Crystal & Symmetry & Method & Remark & Result \\
\hline
Sc2ZrV3 & P4/mmm & ML-r2SCAN & - & plasma frequency 2.28 eV \\
InP3 on InGaAs2(001) & - & ML-r2SCAN with HSE06 band edges & this method failed a lab check & Schottky barrier to the conduction band -0.04 eV \\
rhombohedral Sr$_{2}$NBr(10$\bar{1}$4)/cubic Si(110) stack, lattice match 3 & - & ML-r2SCAN+rVV10 & this method failed a lab check & W$_{sep}$ 1.14 J/m2 \\
Ga$_{0.125}$Al$_{0.875}$P/In$_{0.1875}$Al$_{0.375}$Ga$_{0.4375}$As on In$_{0.125}$Ga$_{0.875}$As(001) & - & ML-HSE06 with spin–orbit coupling & this method failed a lab check & barrier height for electrons going from Al$_{0.875}$Ga$_{0.125}$P to In$_{0.1875}$Al$_{0.375}$Ga$_{0.4375}$As 0.42 eV \\